These calculated values have been blurred a little, so none is exact

formula & symmetry & case & method & remark & result \\
\hline
diamond cubic Si & - & nearest-neighbor pair of a Cl interstitial and S at a Si site & approximate HSE06 & - & +1/0 level, VBM-referenced 1.04 eV \\
monoclinic HfO2 & P21/c & Sc on Hf's site next to a vacancy of O & approximate HSE06 & - & association energy for Sc_Hf(-1) + v_O(0) → Sc_Hf–v_O(-1) -0.14 eV \\
HfZrO4 & Pc & nearest-neighbour configuration of substitutional Y on the Hf site and the Sc_Hf substitutional defect, an ordered alloy & approximate HSE06 & the host may rearrange around Sc_Hf–Y_Hf(+1) & energy of the +1/0 transition above the valence band top 0.15 eV \\
hexagonal GaN & - & Al_Ga-Mg_Ga complex & approximate HSE06 & - & neutral binding energy -0.37 eV \\